Machine-learning estimates for materials that may not exist (not calculations):

When O-terminated diamond(111) contacted by ZrGe2 is calculated with ML-r²SCAN with HSE06 band edges (remark: this method failed a lab check), the electron barrier height is 3.89 eV.

We ran ML-DFT (r2SCAN) on Lu5Si3N (P63/mcm) and found that its predicted electronic band gap is 0.00 eV.

When a TaN(110) contact to ML SnS is calculated with ML-r²SCAN+rVV10, the work per unit area to rigidly separate the interface is 3.93 J/m^2.

We ran ML-DFT (r2SCAN) on AgCa on amorphous SiO2 (remark: a learned potential made the glass) and found that its unrelaxed Wad is 2.21 J/m^2.

When the SiO2–largely disordered ScTc interface is calculated with ML-DFT (r2SCAN) (remark: a learned potential made the glass), the unrelaxed Wad is 3.70 J/m^2.

We ran ML-r²SCAN and r²SCAN+rVV10 on CdMn2FeTe4 (I-42m) and found that its ε∞ is 7.73.

We ran ML-r²SCAN+rVV10 on a stack of two AlO(OH) monolayers (remark: this method failed a lab check) and found that its work of separation W_sep is 0.931 J/m^2.

We ran ML-DFT (PBEsol) on V18Zn15In2Re (Cmm2) and found that its bulk modulus is 153 GPa.